## zinc-blende AlSb(100) on top of α-SeO2(100)
ML-r²SCAN+rVV10 with HSE06 band edges results
valence offset (film less substrate): 2.90 eV

## Al1 K1 Sb2(112) surface (space group P-4m2)
ML-r²SCAN+rVV10 results
ionization energy: 4.02 eV

## Bi2 Cl1 Gd1 O4 (space group P4/mmm), temp. 300 K
ML-r²SCAN results
isotopically pure lattice thermal conductivity: 6.5 W/(m K)

## cubic SrSe(100)/delafossite PtCoO2(01-12)
ML-r²SCAN+rVV10 results
remark: this method failed a lab check
work of separation: 0.82 J/m²

## Cd16 Hg1 Mg3 S5 Te15 (space group P-1)
ML-DD-r²SCANH with spin-orbit coupling results
estimated band gap: 1.67 eV

## amorphous La97Fe3 oxide
ML-r²SCAN with HSE06's shift results
remark: a learned potential made the glass; this method failed a lab check
estimated Tauc gap: 4.67 eV

## amorphous Si38Y29Sr20Ti13 oxide
an ML model of a learned potential results
density: 3.86 g/cm³

## Nb2 O5 Sr2 (space group Ibam), point defect V(Sr)^{0}, in the strontium-rich limit
ML-r²SCAN results
defect formation energy: 2.92 eV

## Zn2OF2 (space group Fddd)
ML-r²SCAN results
energy of formation: -2.12 eV/atom

## Be4 Bi2 O9 (space group P-3c1), temp. 300 K
ML-r²SCAN results
isotopically pure lattice thermal conductivity: 9.8 W/(m K)

## ZnTiO3(0001)–Zn(0001) interface
ML-r²SCAN+rVV10 with HSE06 band edges results
electron barrier: 1.72 eV

## melt-quenched amorphous (HfO2)0.538(SiO2)0.194(WO3)0.194(Y2O3)0.075
ML-r²SCAN results
remark: a learned potential made the glass
static dielectric constant: 13.5